Estimated by a model fitted to DFT

According to ML-estimated r²SCAN+rVV10, Pa-3 CuS2(110) on P63/mcm Hf5Ge3(10-10) has an ideal work of separation of 4.51 J m⁻².